Predictions of a model fitted to DFT for possibly hypothetical materials.

ML-r2SCAN meta-GGA run on Hg solute in Ru at 550 K finished: free energy of solute segregation to grain boundaries = -0.90 eV
ML-r2SCAN meta-GGA run on W in Pd at 700 K finished: free energy of solute segregation to grain boundaries = -0.15 eV
ML-r2SCAN meta-GGA run on N solute in Ta at 450 K finished: free energy of solute segregation to grain boundaries = -1.34 eV
ML-r2SCAN meta-GGA run on C solute in Al at 650 K finished: free energy of solute segregation to grain boundaries = -0.47 eV
ML-r2SCAN meta-GGA run on Ca in Cu at 450 K finished: free energy of solute segregation to grain boundaries = -1.41 eV
ML-r2SCAN meta-GGA run on K solute in Pt at 850 K finished: free energy of solute segregation to grain boundaries = -1.24 eV
ML-r2SCAN meta-GGA run on Tl solute in Ag at 650 K finished: free energy of solute segregation to grain boundaries = -0.24 eV
ML-r2SCAN meta-GGA run on Rh solute in Pd at 750 K finished: free energy of solute segregation to grain boundaries = -0.11 eV
ML-r2SCAN meta-GGA run on Zr solute in Al at 800 K finished: free energy of solute segregation to grain boundaries = -0.43 eV
ML-r2SCAN meta-GGA run on Ru solute in Rh at 600 K finished: free energy of solute segregation to grain boundaries = -0.10 eV
ML-r2SCAN meta-GGA run on La solute in Al at 700 K finished: free energy of solute segregation to grain boundaries = -1.80 eV
ML-r2SCAN meta-GGA run on K in Ag at 600 K finished: free energy of solute segregation to grain boundaries = -0.82 eV
ML-r2SCAN meta-GGA run on Hg solute in Ni at 750 K finished: free energy of solute segregation to grain boundaries = -0.79 eV
ML-r2SCAN meta-GGA run on Os solute in Ta at 400 K finished: free energy of solute segregation to grain boundaries = -0.41 eV
ML-r2SCAN meta-GGA run on Zn in Mo at 700 K finished: free energy of solute segregation to grain boundaries = -0.54 eV
ML-r2SCAN meta-GGA run on V in Ni at 750 K finished: free energy of solute segregation to grain boundaries = -0.18 eV